# Values estimated by a neural network for real and hypothetical materials

When an O_P center in triclinic PtSi3P2 (P1) is calculated with ML-HSE06 hybrid DFT (remark: further charges may be stable), the transition level above valence band (+1/0) is 0.6 eV.